# Learned estimates of DFT results for materials that may not exist

We ran ML-r2SCAN on LiAl5S8 [Pm, #6] and found that its effective mass of holes is 1.65 m_0.

We ran ML-r2SCAN+U on Sr2La10Cu6O23 [P42/m, #84] and found that its effective mass of holes is 5.6 m_0.

When Ca2YTaBeO7 [C2/m] is calculated with ML-r2SCAN, the effective mass of holes is 2.39 m_0.

We ran ML-HSE06 on Ba3SrI2O9 [Pmmm, #47] and found that its effective mass of holes is 1.62 m_0.

When Hf3Ni4PbC8O24 [Cc, #9] is calculated with ML-r2SCAN+U, the effective mass of holes is 11.6 m_0.

When MgNiCrO(PO4)2 [Pnma] is calculated with ML-r2SCAN+U, the effective mass of holes is 5.6 m_0.

When PtBaF6 [P-1, #2] is calculated with ML-r2SCAN, the effective mass of holes is 9.1 m_0.

When K3CuGeSi3 [Pmn21, #31] is calculated with ML-r2SCAN, the effective mass of holes is 0.97 m_0.

When C6H5NS4 [P21/c] is calculated with ML-r2SCAN+rVV10, the effective mass of holes is 5.3 m_0.

We ran ML-r2SCAN on Sc2(TeO3)3 [P31c, #159] and found that its effective mass of holes is 5.3 m_0.

When Si10H10Li2O8S2 [P21/c, #14] is calculated with ML-r2SCAN+rVV10, the effective mass of holes is 2.86 m_0.

We ran ML-r2SCAN+rVV10 on Zr3Mo4Se14 [P312, #149] and found that its effective mass of holes is 1.15 m_0.

When C10H14ClN3O2 [C2, #5] is calculated with ML-r2SCAN+rVV10, the effective mass of holes is 8.2 m_0.

When Y2OBr3 [C2/m, #12] is calculated with ML-r2SCAN+rVV10, the effective mass of holes is 11.1 m_0.

When Bi2ZnMnO6 [P4mm, #99] is calculated with ML-r2SCAN+U, the effective mass of holes is 1.49 m_0.

When LaAgMgTe3 [P21/m] is calculated with ML-r2SCAN+rVV10, the effective mass of holes is 0.58 m_0.

We ran ML-r2SCAN on Ba2Sr3Tl2Bi2O11 [Cmc21, #36] and found that its effective mass of holes is 1.45 m_0.

When Tb8Er8Br21F3 [Pbam] is calculated with ML-r2SCAN+rVV10, the effective mass of holes is 3.9 m_0.

When LaRhF6 [Fm-3m] is calculated with ML-r2SCAN, the effective mass of holes is 11.1 m_0.

When ScCuHfS3 [Cmcm, #63] is calculated with ML-r2SCAN, the effective mass of holes is 0.61 m_0.

When CsCdI3 [Pnma, #62] is calculated with ML-r2SCAN+rVV10, the effective mass of holes is 1.73 m_0.

When Fr3CsK2H6Se6 [P-1] is calculated with ML-r2SCAN+rVV10, the effective mass of holes is 4.9 m_0.

When Rb2LiNbTe4 [P-1, #2] is calculated with ML-r2SCAN+rVV10, the effective mass of holes is 1.09 m_0.

When CuCa2F6 [P42/mnm] is calculated with ML-r2SCAN+U, the effective mass of holes is 25.8 m_0.